Machine-learning estimates, not calculations

Formula & Space group & Case & Method & Result \\
\hline
beta-Ga2O3 & - & first-neighbour pair formed by a single Nb atom replacing Ga and the Sr_Ga substitutional defect & ML-estimated HSE06 & binding energy (positive if they attract) (Nb_Ga(0) + Sr_Ga(-1) → Nb_Ga–Sr_Ga(-1)) 0.12 eV \\
monoclinic HfO2 & P21/c & Y on Hf's site next to interstitial O & estimated HSE06 & binding energy for Y_Hf(-1) + O_i(0) → Y_Hf–O_i(-1) 0.34 eV \\
wurtzite GaN & P63mc & S on N's site next to a vacancy of Ga & estimated HSE06 & binding energy (positive if they attract) (between neutral defects) 4.02 eV \\
monoclinic ZrO2 & P21/c & N_O-Na_Zr complex & estimated HSE06 & binding energy associated with N_O(+2) + Na_Zr(-1) → N_O–Na_Zr(+1) 3.17 eV \\